ScMg2Ni (No. 63) by ML-r²SCAN → bulk resistivity at room temperature 27 micro-ohm cm
BaLa2CaO5 (No. 62), (011) slab by ML-r2SCAN+rVV10 → IP 4.1 eV
TlY(SO4)2 (No. 164) by ML-r²SCAN → electron effective mass 1.0 m_e
αII-oxovanadium(V) phosphate, (001) slab, from the bulk band edges by ML-r2SCAN+U+rVV10 → IP 8.5 eV
BaSe(100) [Fm-3m]/Ge(110) [Fd-3m] by ML-r2SCAN+rVV10 (remark: this method failed a lab check) → interface separation energy 0.5 J m⁻²
TiW(111) [Fd-3m] [bcc (111)]/AlSb(111)B [F-43m] Schottky contact, lattice match 3 by ML-r2SCAN+rVV10 with HSE06 band edges (remark: this method failed a lab check) → Ec − EF at the interface 1.0 eV
CsMn4O8 (No. 12) by ML-r2SCAN+U → electron effective mass 2.5 m_e
Fm-3m Ir(111) on Fm-3m TiC(100) by ML-r2SCAN+rVV10 (remark: this method failed a lab check) → interface separation energy 3.8 J m⁻²
Mn2P4O13 (P21/c) by ML-r2SCAN+U → electron effective mass 8 m_e
TbCOB (No. 8) by ML-r²SCAN → electron effective mass 0.6 m_e
Ba8Ca4BeNi3Te4S12 (Ima2) by ML-r2SCAN+rVV10 → valence-band hole effective mass 1.4 m_e
junction between CaZr0.5Sn0.5O3 and La0.5Y0.5Al0.5Sc0.5O3 grown on NdScO3(001) by an ML model of a dielectric-dependent hybrid + spin-orbit coupling (remark: this method failed a lab check) → VBO (first layer − the second layer) -0.7 eV